Estimates from a network trained on simulations for real and hypothetical materials (not first-principles results):

Calculations on Ba5Ga5SnPd2Pt4 (Cm, No. 8) with ML-r2SCAN yield an imaginary part of the interband dielectric function at 2 eV of 12.
Calculations on C18H13AuFP (P-1, No. 2) with ML-r²SCAN+rVV10 yield a density ρ of 2.1 g/cm³.
With ML-r²SCAN shifted to the HSE06 gap, we obtain for BaGeIrO6 (P312, No. 149) a RI (long-wavelength limit) of 2.3.
With ML-r2SCAN, we obtain for Mg2TiV2NiO12 (I4/mmm, No. 139) (at 300 K) a κL along c of 2.4 W/m·K.
With ML-HSE06, we obtain for MgPdF4 (I4/mcm, No. 140) an estimated Eg^SOC of 3.4 eV.
Calculations on MgIn4 (I4/m, No. 87) with ML-r2SCAN yield a reflectivity at 633 nm of 91 %.
With ML-HSE06, we obtain for PbCoSeS (P3m1, No. 156) an estimated direct gap Eg^dir of 1.4 eV.
Calculations on Nb2Fe6CoGe8Mo2 (R3m, No. 160) with ML-r2SCAN yield a net magnetization of 0.00 Bohr magnetons per atom.